Machine-learning estimates for possibly hypothetical materials (not calculations).

With ML-r2SCAN, we obtain for orthorhombic Hf5TaCoSn3W2 (Cmmm, #65) a mean atomic volume of 19.5 Å³ per atom.